A fitted model's guesses for known or invented materials.

| crystal | space group | theory | ρ_0λ product [×10⁻¹⁶ Ω m²] |
|---|---|---|---|
| ordered CaGa₀.₇₅In₀.₂₅ | Pmm2 | ML-r²SCAN | 21.5 |
| Al4 Hf1 Ta1 | F-43m | ML-r²SCAN | 16.6 |
| Al3 Cr9 Ga6 Hf1 Lu5 | P4/nmm | ML-r²SCAN | 34.2 |
| Co1 La7 Ni4 | Cm | ML-r²SCAN | 25.9 |
| Cr3 Nb10 Si9 | P4/mbm | ML-r²SCAN | 30.9 |
| PdTe12Bi3 | P4/mmm | ML-r²SCAN | 19.8 |
| HfZrBe2In2Ni7 | Pmmm | ML-r²SCAN | 12.3 |
| Ge1 Rh2 Sc2 Tl6 Zn7 | P-4m2 | ML-r²SCAN | 18.7 |
| Co3 Hf5 Li2 Pd5 Si10 | I4mm | ML-r²SCAN | 31.3 |
| Ca1 Pt1 V3 | I4mm | ML-r²SCAN | 21.2 |
| Ge1 S4 Y5 | I4/m | ML-r2SCAN+rVV10 | 15.7 |
| RhAu6Ca | Amm2 | ML-r²SCAN | 16.7 |